Every entry in this file is a machine-learned estimate of what the listed functional would return, not a calculated or measured result. Some random noise has been added.

This section concerns an aluminum interstitial next to bismuth substituting for hafnium in HfO₂ (hafnium(IV) oxide) (Pca2₁), whose association energy (neutral defects, positive if bound) in ML-predicted HSE is 2.08 eV.
As for the Mo_i–Ag_i pair in diamond cubic Si (Fd-3m, #227), the binding energy Eb (> 0 is attractive) for neutral pair from neutral constituents with ML-predicted HSE comes out at 0.7 eV.
Note on Cr (110) deposited over chlorine at a coverage of 1/4 ML on Sn-terminated Zr2SnC (0001) (remark: not checked against measurements): work of adhesion (energy per area to part the interface into relaxed surfaces, leaving the impurity where the energy is lower) with ML-predicted r²SCAN is about 0.5 J/m^2.
When the H_i defect sitting between the WSi2 (MoSi2 type) film and the SiGe (110) surface (remark: an idealized interface) is treated with ML-predicted r²SCAN, the bulk-to-interface segregation energy is about -1.4 eV.
Within the ML-predicted HSE approximation, the binding energy Eb (neutral defects, positive if bound) for the Se_O–C_Si center in sinoite (Si2N2O) takes the value 2.0 eV.
In ML-predicted r²SCAN, the work of adhesion (energy per area to part the interface into relaxed surfaces, leaving the impurity where the energy is lower) associated with a layer of NiAl (110) on a substrate of Mo5Si3 (101) with fluorine at an areal density of 5.8 nm^-2 sandwiched between them (remark: not checked against measurements) is 1.19 J/m^2.
The bulk-to-interface segregation energy for a-Al0.8Y0.2O1.5 on Ge (100) with substitutional gallium at the interface (remark: an idealized interface; a learned potential made the glass), according to ML-predicted r²SCAN, is -0.3 eV.
Modelling the N_i defect where PtSi meets Ge (111) (remark: an idealized interface) with ML-predicted r²SCAN, one finds that the bulk-to-interface transfer energy (dopant energy at the best interface site minus that in the semiconductor) is about -1.6 eV.
What does ML-predicted r²SCAN+rVV10 give for the relaxed work of separation of the NiAl (110)/TiO2-terminated SrTiO3 (001) junction incorporating zirconium at an areal density of 6.6 nm^-2 (remark: this method failed a lab check: a work of adhesion's change between two substrates)? 3.2 J/m^2.
For the pair binding energy for neutral defects (energy cost of separating the pair) for the (C_W–Mo_i) defect complex in 2H-WS2, the ML-predicted HSE value is 5.8 eV.
Within ML-predicted r²SCAN, the relaxed separation work (lower of the values for leaving the impurity on the film or on the substrate) for Ru (0001) deposited over 9.2 carbon atoms per square nanometre on Ti-terminated PbTiO3 (100) (remark: not checked against measurements) comes to 1.2 J/m^2.
Note that the ML-predicted r²SCAN relaxed separation work (lower of the values for leaving the impurity on the film or on the substrate) for a layer of Pd (111) on a substrate of SrSnO3 (001) with nitrogen impurities at 2.2e14 cm⁻² sandwiched between them (remark: not checked against measurements) is 1.09 J/m^2.
Our ML-predicted r²SCAN estimate of the interfacial work of separation (both surfaces relaxed, impurity retained by the one that binds it more strongly) for the Au (111)/Ti-terminated Ti2SC (0001) junction incorporating 1.3e15 boron atoms per square centimetre (remark: not checked against measurements) is 2.49 J/m^2.
For the binding energy (positive if they attract) (between neutral defects) of substitutional Pt next to a Nb interstitial (Pt_Ge–Nb_i) in α-germanium, ML-predicted HSE yields 2.32 eV.
ML-predicted r²SCAN puts the bulk-to-interface transfer energy (dopant energy at the best interface site minus that in the semiconductor) for vanadium at an interstitial site at the interface that Si (100) forms with a-Ba0.8La0.2O1.1 (remark: an idealized interface; a learned potential made the glass) at about -0.90 eV.
For the Ga_Si substitutional defect at the Ti3Pt5/Si (111) interface (remark: an idealized interface), ML-predicted r²SCAN gives the segregation energy per dopant atom as -0.8 eV.
